These calculated values have been blurred a little, so none is exact.

Note that the approximate PBE0 E(-1/0) - E_VBM for the B-B pair (BMg–BMg) in rock-salt magnesium oxide is 6.1 eV.
In the case of the vacancy-Be pair (VB–BeB) in hexagonal boron nitride (remark: Be_B–v_B(-3) may not be converged; Be_B–v_B(-4) may not be converged; Be_B–v_B can rearrange into a lower defect), the E(-4/-3) - E_VBM from approximate PBE0 is 5.4 eV.
For the F interstitial (F(i)) in low quartz (silica) (remark: F_i can rearrange into a lower defect), the E(-1/0) - E_VBM expected from approximate PBE0 is about 2.42 eV.
With exchange and correlation described by approximate r²SCAN, the E(-1/0) - E_VBM for an O vacancy defect (VO) in θ-alumina (C2/m) is 5.36 eV.
We consider the F-Sn pair (F(i)–Sn(In)) in IGZO (P2/m, an ordered alloy) (remark: Sn_In–F_i(+1) is lower with its parts further apart; the host may rearrange around Sn_In–F_i(+1); Sn_In–F_i(0) is lower with its parts further apart; Sn_In–F_i can rearrange into a lower defect), for which the approximate PBE0 E(0/+1) - E_VBM is 0.2 eV.
The approximate r²SCAN E(-3/0) - E_VBM for Nb on Zr's site next to a vacancy of Zr in monoclinic ZrO2 (P21/c) (remark: the host may rearrange around Nb_Zr–v_Zr(0)) is about 1.35 eV.
Within the approximate r²SCAN approximation, the E(0/+2) - E_VBM for the W-Sr pair (WHf–SrHf) in monoclinic hafnium oxide (remark: the host may rearrange around Sr_Hf–W_Hf(+2)) takes the value about -0.27 eV.
The approximate HSE06 functional places the E(-2/0) - E_VBM for the La-Ga pair (LaHf–GaHf) in HZO (Pc, an ordered alloy) (remark: the host may rearrange around Ga_Hf–La_Hf(0)) at 1.57 eV.
For the vacancy-S pair (VB–SN) in c-boron nitride (remark: S_N–v_B(0) has rearranged away from the named sites), the E(-1/0) - E_VBM at the approximate r²SCAN level of theory is about 2.0 eV.
Method: approximate HSE06; property: E(+1/+2) - E_VBM; structure: the vacancy-Si pair (VY–SiY) in cubic yttrium oxide (Ia-3) (remark: Si_Y–v_Y(+2) can rearrange into a lower defect; the host may rearrange around Si_Y–v_Y(+2); a lower state of Si_Y–v_Y(+2) may be missing; the host may rearrange around Si_Y–v_Y(+1)); value: about 0.95 eV.
Next is As on Si's site next to Si on C's site in 4H-SiC (P63mc) (remark: As_Si–Si_C(+1) can rearrange into a lower defect; As_Si–Si_C can rearrange into a lower defect), where approximate r²SCAN puts the E(-1/+1) - E_VBM at 3.38 eV.
Evaluating the E(0/+1) - E_VBM for F on O's site next to Ga on Sn's site in rutile SnO2 (P42/mnm) with approximate HSE06 gives 0.7 eV.
